ML-r2SCAN with HSE06's shift gives amorphous Hf57In33Si10 oxide (remark: a learned potential made the glass; this method failed a lab check) an estimated Tauc gap of 4.24 eV.
ML-r2SCAN with HSE06's shift predicts that amorphous Si21.6Ba10Al8.4O48.6N11.4 (remark: a learned potential made the glass; this method failed a lab check) has an estimated Tauc gap of 5.22 eV.